Estimates, from a fitted model

Columns: ML-estimated bulk modulus K [gigapascals]; ML-estimated heat conductivity [W/(cm K)]; ML-estimated enthalpy of formation ΔH_f [eV/atom]; ML-estimated melting temperature [K]
Ca$_{0.78}$Y$_{0.32}$F$_{2.22}$ 80 0.0410 -4.2 1514
B2 La1 130 0.301 -0.55 2166
Cr0.7V0.3 220 0.441 -0.01 1986
Al6 Ce1 80 0.286 -0.31 1497
Fe2 Ge2 O8 Zn1 150 0.0449 -1.8 1492
ZnTe$_{0.1}$Se$_{0.9}$ 64 0.063 -0.8 1679
Cu6CoNi4 160 0.91 0.00 1266
P10 Ta3 Ti6 160 0.144 -1.2 2124
Cd1 O4 Sc2 170 0.072 -3.2 2269
H9 Mn1 Sr1 32 0.0217 -0.16 714
O5Y4 130 0.086 -3.6 2400
Be1 Sb2 Sn1 55 0.085 -0.01 929
In1 Ir2 Tb1 160 0.250 -0.58 1928
Ag$_{0.95}$Cu$_{0.05}$Te 36 0.068 -0.09 823
Br1 Ca1 28 0.166 -1.9 1242
As2 Pb2 S7 (P$\bar{1}$) 26 0.0101 -0.25 821